Surrogate-model predictions

According to ML-r2SCAN+rVV10, a film of RuAl(100) [Pm3̄m] on WO₃(001) [P4/nmm] (remark: this method failed a lab check: work of separation) has a W_sep of 1.59 J m⁻².
According to ML-r2SCAN+rVV10, a film of Ba₂Nb₅O₉(001) [P4/mmm] on ScAl₃(100) [Pm3̄m] has a W_sep of 1.85 J m⁻².
At the ML-r2SCAN+rVV10 level, a film of LaPb₃(100) [Pm3̄m] on Al(111) [Fm3̄m] shows a W_sep of 1.55 J m⁻².
At the ML-r2SCAN+rVV10 level, a film of Au(111) [Fm3̄m] on LuRh₂(111) [Fd3̄m] shows a W_sep of 3.31 J m⁻².
According to ML-r2SCAN+rVV10, a film of HoTl(110) [Pm3̄m] on TaNi₃(100) [Pmmn] has a W_sep of 3.26 J m⁻².
According to ML-r2SCAN+rVV10, C2/m BaBiO3(111) on I-42m Cu2CdSiTe4(110) has a W_sep of 0.8 J m⁻².
At the ML-r2SCAN+rVV10 level, a film of Mo₅Si₃(100) [I4/mcm] on RuGe(100) [P2₁3] (remark: this method failed a lab check: work of separation) shows a W_sep of 4.2 J m⁻².
At the ML-r2SCAN+rVV10 level, a film of Si(111) [Fd3̄m] on Sb₂Te₃(0001) [R3̄m] shows a W_sep of 0.97 J m⁻².
At the ML-r2SCAN+rVV10 level, P-4m2 InGaSb2(100) [zincblende (110)] on R-3 TiNb3O6(10-11) shows a W_sep of 0.53 J m⁻².
According to ML-r2SCAN+rVV10, a film of ScPt(111) [Pm3̄m] on Ta(111) [Im3̄m] has a W_sep of 4.77 J m⁻².
According to ML-r2SCAN+rVV10, a film of Na(110) [Im3̄m] on Ti₂GaC(0001) [P6₃/mmc] has a W_sep of 1.33 J m⁻².
According to ML-r2SCAN+rVV10, a Be(0001) coating on TiB(210) (FeB type) (remark: this method has passed no lab check, and failed one on pairs that react) has a W_sep of 3.58 J m⁻².
According to ML-r2SCAN+rVV10, a NiAl(110) coating on NbSi₂(112̄1) (C40 type) (remark: this method has passed no lab check, and failed one on pairs that react) has a W_sep of 3.09 J m⁻².
At the ML-r2SCAN+rVV10 level, a film of MgAu(110) [Pm3̄m] on Sc₅Si₃(101̄0) [P6₃/mcm] shows a W_sep of 2.49 J m⁻².
At the ML-r2SCAN+rVV10 level, Pm-3m HfIr3(100) on P63/mmc TaS2(0001) shows a W_sep of 2.8 J m⁻².
At the ML-r2SCAN+rVV10 level, a film of PdCoO₂(0001) [R3̄m] on BaHI(001) [P4/nmm] (remark: this method failed a lab check: work of separation) shows a W_sep of 1.22 J m⁻².
According to ML-r2SCAN+rVV10, a film of Co₂AlSi₂(112̄0) [P3̄m1] on Tl₂PtCl₆(100) [Fm3̄m] (remark: this method failed a lab check: work of separation) has a W_sep of 0.51 J m⁻².
According to ML-r2SCAN+rVV10, a film of ZrGe(010) [Pnma] on Ag₂BaSnS₄(010) [I222] (remark: this method failed a lab check: work of separation) has a W_sep of 1.49 J m⁻².
At the ML-r2SCAN+rVV10 level, a film of Ti₂C(100) [Fd3̄m] on MgO(100) [Fm3̄m] (remark: this method failed a lab check: work of separation) shows a W_sep of 2.38 J m⁻².
According to ML-r2SCAN+rVV10, a film of LaRh(010) [Cmcm] on SiO₂(001) [P4₁2₁2] (remark: this method failed a lab check: work of separation) has a W_sep of 2.2 J m⁻².
According to ML-r2SCAN+rVV10, a film of Pt₃Ge(112) [I4/mcm] on Si₃Ge(112) [P4̄m2] [diamond structure (110)] (remark: this method failed a lab check: work of separation) has a W_sep of 3.41 J m⁻².
At the ML-r2SCAN+rVV10 level, a film of Ti₂O(101̄0) [P3̄m1] on Th₃N₄(011̄5) [R3̄m] (remark: this method failed a lab check: work of separation) shows a W_sep of 2.23 J m⁻².
According to ML-r2SCAN+rVV10, a film of PtTe(0001) [R3̄m] on Si(111) [Fd3̄m] (remark: this method failed a lab check: work of separation) has a W_sep of 1.48 J m⁻².
At the ML-r2SCAN+rVV10 level, a RuAl(110) coating on SiC(112̄0) (4H structure) (remark: this method failed its lab check) shows a W_sep of 3.56 J m⁻².